According to ML-r2SCAN+rVV10, Hf(0001)/single-layer MoSSe (Se side down) has a work of adhesion W$_{adh}$ for rigid separation of 2.12 J/m2.
At the ML-r2SCAN+rVV10 level, Co(10$\bar{1}$0)/single-layer MoSi$_2$N$_4$ shows a work of adhesion W$_{adh}$ for rigid separation of 0.55 J/m2.